Output of a DFT surrogate for real and hypothetical materials (not calculations).

[ML-r2SCAN] Ca₅YMg₆ in No. 71: shear modulus = 17 GPa
[ML-r2SCAN] Zr₂Zn₂CuPd₂Au in No. 13: shear modulus = 32 GPa
[ML-r2SCAN] SrMg3Ga4F20 in P21/c: shear modulus = 40 GPa
[ML-r2SCAN] KNb2V3Sb2O12 in P1: shear modulus = 39 GPa